* Fe6PdIn [P4/mmm, no. 123]: ML-r2SCAN meta-GGA Poisson's ratio 0.36
* ScZrRuZn [P4mm, no. 99]: ML-r2SCAN meta-GGA interband imaginary permittivity ε″ at 1 eV 18
* Ba7Tm7Zr2Ge3Ir14 [Amm2, no. 38]: ML-r2SCAN meta-GGA (remark: probably metallic, and in good metals electrons carry most of the heat) minimum phonon thermal conductivity 0.47 W m-1 K-1
* Ca2NiOsCu [Imm2, no. 44]: ML-r2SCAN meta-GGA density of states at the Fermi level 0.47 per eV per atom